# Estimates from a network trained on simulations for known or invented materials (not first-principles results)

When the (011) surface of Ni2P (space group Immm) is calculated with ML-r²SCAN, the vacuum work function is 4.9 eV.
When Sr2Rh4InSn3 (space group P-4m2) is calculated with ML-r²SCAN, the free-carrier plasma frequency is 3.8 eV.
We ran ML-r²SCAN on SrSn₂F₆ (space group C2/c) (remark: without LO-TO splitting) and found that its ω_max(Γ) is 461 cm-1.
When hexagonal WSe₂(0001) covered by cubic TbHg(100) is calculated with ML-r2SCAN+rVV10 with HSE06 band edges (remark: this method failed a lab check; 4f levels left out), the n-type Schottky barrier is 0.5 eV.
We ran ML-r2SCAN+rVV10 on P63/mmc Ti2AlN(0001) on I-4 Cu2ZnSnS4(001), fit 2 (remark: this method failed a lab check) and found that its work of separation (WoS) is 3.9 J m-2.
We ran ML-r2SCAN+rVV10 on ScMg₄Rh (space group Cmcm) and found that its modulus of rigidity is 27 GPa.
When CaTiN2 (space group P4/nmm) (at 300 K) is calculated with ML-r²SCAN, the isotope-pure lattice thermal conductivity (LTC) is 10 W/m·K.
We ran ML-r²SCAN on the (112) surface of Ni2CuC2 (space group P4/nmm) and found that its adsorption energy E_ads of S at the r2SCAN level is -1.6 eV.
When Ni5Al6O14 (space group Cmmm) is calculated with ML-HSE, the high-frequency relative permittivity is 3.6.
We ran ML-r²SCAN on the (211) surface of Rh2GaAl (space group Fm-3m) and found that its vacuum work function is 4.6 eV.
When amorphous Ga28As19Se53 is calculated with ML-r2SCAN+rVV10 (remark: a learned potential made the glass), the Young's modulus E is 30 GPa.
When glassy Si₀.₈₈La₀.₀₆Sc₀.₀₆O₁.₂₄₈N₀.₄₆₁ is calculated with ML-r²SCAN (remark: a learned potential made the glass), the estimated band gap Eg including band-tail states is 3.3 eV.